Estimated by a model fitted to DFT

A complex of a sulfur atom occupying a nitrogen site and titanium at a gallium site in wurtzite GaN was studied in surrogate HSE06, where its charge-conserving binding energy for S_N(+1) + Ti_Ga(0) → S_N–Ti_Ga(+1) equals 0.29 eV.

Within surrogate HSE06, a complex of substitutional Re on the Zn sublattice and Ti at a Zn site in InGaZnO4 (P2/m) (an ordered alloy) is found to have a binding energy of the complex formed via Re_Zn(+4) + Ti_Zn(+2) → Re_Zn–Ti_Zn(+6) of -1.94 eV.

The nearest-neighbour configuration of an extra H atom between lattice sites and N at an interstitial site in monoclinic ZrO2 was studied in ML-predicted HSE06, where its reaction energy gain for H_i(+1) + N_i(-1) → H_i–N_i(0) equals 1.02 eV.

Within surrogate HSE06, the 1NN complex of Mg on the Sc sublattice with Cu substituting for Sc in bixbyite Sc2O3 is found to have a binding energy (positive if they attract) (Fermi level at the conduction band's bottom) of -0.32 eV.

The Se_O-Li_i pair in rutile GeO2 was studied in ML-estimated HSE06, where its binding energy with the Fermi level at the conduction band's bottom equals 0.16 eV.

Within ML-estimated HSE06, a vacancy left by a missing N atom paired with an extra C atom between lattice sites at nearest-neighbour distance in wurtzite AlN (P63mc) is found to have a reaction energy gain for v_N(+1) + C_i(-2) → v_N–C_i(-1) of 3.7 eV.

Within ML-predicted r2SCAN, the Zr_C-V_C pair [-2] in SiC (4H) is found to have a migration barrier of 4.86 eV.

Lu on Hf's site next to interstitial Cu in HfO2 (Pca21) was studied in ML-predicted HSE06 (remark: shallow levels aren't counted), where its (0/-2) level measured from the valence band maximum equals 5.05 eV.

Within estimated HSE06, Ni at an interstitial site paired with a vacancy on the Al sublattice at nearest-neighbour distance in α-Al2O3 (remark: shallow levels aren't counted) is found to have a ε(-1/-2) above the valence band maximum of 4.35 eV.

Within ML-estimated HSE06, sodium substituting for gallium paired with a vacant oxygen site in β-Ga2O3 (C2/m) is found to have a Fermi-level-dependent binding energy at the host's own trapped hole's level of 0.84 eV.

Within surrogate HSE06, a single C atom replacing O in the first coordination shell of K occupying one Ti site in tetragonal SrTiO3 is found to have a pair binding energy at total charge -2 of 0.76 eV.

Within estimated HSE06, the Cr_i-Li_i pair in germanium is found to have a neutral binding energy of 0.41 eV.

Within ML-predicted r2SCAN meta-GGA, vanadium interstitial migration in boron arsenide (BAs) (F-43m, No. 216) (zinc-blende, doubly positive) is found to have a migration barrier of 2.73 eV.

Pt on interstitial sites with charge 0 in zinc-blende ZnTe was studied in ML-estimated HSE06, where its migration enthalpy equals 0.65 eV.

A N_i interstitial paired with a Ni_i interstitial in SiGe, ordered as zinc blende (the real alloy is random) was studied in ML-HSE06, where its binding energy (positive if they attract) (between neutral defects) equals 0.67 eV.

Within estimated HSE06, C substituting N and migrating via a N vacancy in charge state +2 in Si3N4 (β-phase) is found to have an energy barrier for diffusion (excluding formation) of 4 eV.

Within ML-HSE06, an extra Be atom between lattice sites next to the Se-on-As substitution in zinc-blende GaAs is found to have a binding energy (positive if they attract) (Se_As(+1) + Be_i(+2) → Se_As–Be_i(+3)) of -0.87 eV.

The Te_O-F_i complex in wurtzite ZnO (P63mc) was studied in surrogate HSE06, where its binding energy of the neutral pair equals 1.01 eV.

Sb in place of one Hf atom paired with a Hf vacancy in Hf0.5Zr0.5O2 in hafnia's polar orthorhombic form, with Hf and Zr in alternate (001) planes was studied in surrogate HSE06, where its binding energy (positive if they attract) (Sb_Hf(+1) + v_Hf(-1) → Sb_Hf–v_Hf(0)) equals 0.44 eV.

Within ML-predicted r2SCAN, Br_i [-1] in CaF2 (fluorite-type) is found to have a hopping barrier for long-range diffusion of 0.91 eV.

The P_Zn-Fe_i complex in cubic ZnSe was studied in ML-predicted HSE06, where its binding energy for P_Zn(-1) + Fe_i(0) → P_Zn–Fe_i(-1) equals 0.7 eV.

Within ML-predicted HSE06, a complex of phosphorus substituting for molybdenum and substitutional scandium on the molybdenum sublattice in bulk 2H-MoS2 is found to have a binding energy evaluated at mid-gap of 0.03 eV.

Within ML-estimated HSE06, C_As with a neighbouring V_As in the -2 charge state in zinc-blende AlAs is found to have a migration barrier of 2.61 eV.

Ni on Ga moving with a neighbouring V_Ga in the -1 charge state in GaSb (F-43m) (zinc-blende) was studied in estimated HSE06, where its migration barrier equals 1.38 eV.